Estimated by a model fitted to DFT

| Compound | Symmetry | System | Functional | Result |
|---|---|---|---|---|
| N2OSi2 | Cmc21, No. 36 | phosphorus on the oxygen site next to zirconium on the silicon site | ML-estimated HSE | complex binding energy for P_O (q = +2) + Zr_Si (q = 0) + h⁺ → (P_O-Zr_Si) (q = +3) (isolated defects minus complex) 2.01 eV |
| α-Ge | - | substitutional oxygen next to substitutional vanadium | ML-predicted HSE | complex binding energy for neutral pair from neutral constituents (isolated defects minus complex) 1.82 eV |
| theta-Al2O3 | - | gallium on the aluminum site next to yttrium on the aluminum site | surrogate HSE | complex binding energy for Fermi level in the middle of the gap (isolated defects minus complex) 0.01 eV |
| HfO2 | Pca21, No. 29 | lanthanum on the hafnium site next to copper at an interstitial site | ML-predicted HSE | complex binding energy for Fermi level at the conduction band minimum (isolated defects minus complex) 0.23 eV |
| 4H-CSi | P63mc, No. 186 | barium on the silicon site next to oxygen at an interstitial site | estimated HSE | complex binding energy for Ba_Si (q = -1) + O_i (q = 0) → (Ba_Si-O_i) (q = -1) (isolated defects minus complex) 1.34 eV |
| cubic In2O3 | - | aluminum on the indium site next to carbon on the indium site | ML-estimated HSE | complex binding energy for Al_In (q = +1) + C_In (q = +2) → (Al_In-C_In) (q = +3) (isolated defects minus complex) 0.47 eV |
| beta-Ga2O3 | C2/m | interstitial C next to interstitial Li | estimated HSE | complex binding energy for C_i (q = 0) + Li_i (q = +1) → (C_i-Li_i) (q = +1) (isolated defects minus complex) 0.44 eV |
| beta-Si3N4 | P63/m | B on Si's site next to interstitial Li | ML-HSE | complex binding energy for B_Si (q = -1) + Li_i (q = +1) → (B_Si-Li_i) (q = 0) (isolated defects minus complex) 1.13 eV |
| HfZrO4 | Pc | Ta on Hf's site next to Ta on Hf's site, an ordered alloy | surrogate HSE | complex binding energy for Ta_Hf (q = +1) + Ta_Hf (q = +1) → (Ta_Hf-Ta_Hf) (q = +2) (isolated defects minus complex) 0.01 eV |
| zincblende AsGa | F-43m, No. 216 | indium on the gallium site next to tin on the gallium site | surrogate HSE | complex binding energy for Fermi level at the valence band maximum (isolated defects minus complex) -0.02 eV |
| m-O2Zr | - | aluminum on the zirconium site next to potassium at an interstitial site | ML-predicted HSE | complex binding energy for Fermi level at the host's own trapped hole's level (isolated defects minus complex) 0.37 eV |
| quartz (O2Si) | P3221, No. 154 | niobium on the silicon site next to a missing oxygen atom | estimated HSE | complex binding energy for Fermi level at the valence band maximum (isolated defects minus complex) -0.73 eV |
| h-BN | P63/mmc, No. 194 | nitrogen-on-boron antisite defect next to sulfur on the nitrogen site | surrogate HSE | complex binding energy for neutral pair from neutral constituents (isolated defects minus complex) 3.18 eV |
| diamond cubic Si | - | substitutional antimony next to copper at an interstitial site | surrogate HSE | complex binding energy for Sb_Si (q = +1) + Cu_i (q = 0) + e⁻ → (Sb_Si-Cu_i) (q = 0) (isolated defects minus complex) 0.25 eV |
| zincblende GaP | F-43m, No. 216 | aluminum on the gallium site next to indium on the gallium site | estimated HSE | complex binding energy for neutral pair from neutral constituents (isolated defects minus complex) 0.02 eV |
| zincite (OZn) | - | iodine on the oxygen site next to tantalum on the zinc site | ML-HSE | complex binding energy for I_O (q = +1) + Ta_Zn (q = +3) → (I_O-Ta_Zn) (q = +4) (isolated defects minus complex) -1.46 eV |
| 2H-Se2W | P63/mmc, No. 194 | phosphorus on the selenium site next to phosphorus on the tungsten site | ML-estimated HSE | complex binding energy for neutral pair from neutral constituents (isolated defects minus complex) 0.82 eV |
| wurtzite AlN | - | boron on the aluminum site next to carbon at an interstitial site | ML-predicted HSE | complex binding energy for Fermi level at the conduction band minimum (isolated defects minus complex) 1.47 eV |
| zincblende InP | - | strontium on the indium site next to a missing phosphorus atom | ML-HSE | complex binding energy for neutral pair from neutral constituents (isolated defects minus complex) 2.28 eV |
| Cu2O | Pn-3m | F on O's site next to interstitial Be | ML-HSE | complex binding energy for F_O (q = 0) + Be_i (q = +1) → (F_O-Be_i) (q = +1) (isolated defects minus complex) 1.58 eV |
| hafnon (HfO4Si) | - | boron on the silicon site next to a hafnium-on-oxygen antisite defect | ML-predicted HSE | complex binding energy for B_Si (q = -1) + Hf_O (q = 0) → (B_Si-Hf_O) (q = -1) (isolated defects minus complex) 1.4 eV |
| diamond (C) | - | substitutional oxygen next to vanadium at an interstitial site | ML-HSE | complex binding energy for O_C (q = 0) + vanadium_i (q = +1) → (O_C-vanadium_i) (q = +1) (isolated defects minus complex) 4.25 eV |
| hexagonal La2O3 | - | calcium on the lanthanum site next to indium on the lanthanum site | estimated HSE | complex binding energy for Ca_La (q = +1) + In_La (q = 0) → (Ca_La-In_La) (q = +1) (isolated defects minus complex) 0.47 eV |
| ZrSiO4 | I41/amd | vacancy of O next to interstitial Mn | ML-estimated HSE | complex binding energy for V_O (q = 0) + Mn_i (q = -1) → (V_O-Mn_i) (q = -1) (isolated defects minus complex) 1.66 eV |
| wurtzite BeO | P63mc, No. 186 | missing beryllium atom next to nitrogen at an interstitial site | estimated HSE | complex binding energy for neutral pair from neutral constituents (isolated defects minus complex) 5.05 eV |
| zincblende GaSb | F-43m, No. 216 | chlorine on the antimony site next to indium on the gallium site | ML-predicted HSE | complex binding energy for Fermi level at the valence band maximum (isolated defects minus complex) 0.28 eV |
| wurtzite GaN | P63mc | Hf on Ga's site next to Mn on Ga's site | ML-estimated HSE | complex binding energy for Hf_Ga (q = +1) + Mn_Ga (q = +1) → (Hf_Ga-Mn_Ga) (q = +2) (isolated defects minus complex) -0.23 eV |
| CuAu-type As2GaIn | - | hafnium on the indium site next to cobalt at an interstitial site, an ordered alloy | ML-estimated HSE | complex binding energy for neutral pair from neutral constituents (isolated defects minus complex) -0.24 eV |
| α-quartz GeO2 | - | scandium on the germanium site next to zinc on the germanium site | ML-estimated HSE | complex binding energy for Sc_Ge (q = -1) + Zn_Ge (q = -1) → (Sc_Ge-Zn_Ge) (q = -2) (isolated defects minus complex) 0.03 eV |